# A fitted model's guesses

## CuTiTe2 (I-42d), at 300 K
ML-r²SCAN+rVV10 results
percent 4-phonon contribution to τ⁻¹ of heat-carrying phonons: 12